* SrSbRhSe3O3 in Fm-3: ML-r2SCAN+rVV10 G-modulus 28.4 GPa